Surrogate-model predictions

a film of P6₃/mmc cadmium(0001) on Fm3̄m zirconium carbide (100) was studied in ML-predicted r2SCAN+rVV10, where its W_sep equals 1.4 J/m².

Within ML-predicted r2SCAN+rVV10, a film of P6̄m2 tungsten mononitride (101̄0) on R3̄m KSmS₂(101̄4) (remark: this method failed a lab check: work of separation) is found to have a W_sep of 0.6 J/m².

Within ML-predicted r2SCAN+rVV10, a film of Pm3̄n trimolybdenum silicide (110) on Fm3̄m yttrium monoselenide (100) is found to have a W_sep of 2.6 J/m².

Within ML-predicted r2SCAN+rVV10, a film of Cmcm zirconium digermanide (010) on I4₁/a barium molybdate (112) (remark: this method failed a lab check: work of separation) is found to have a W_sep of 1.4 J/m².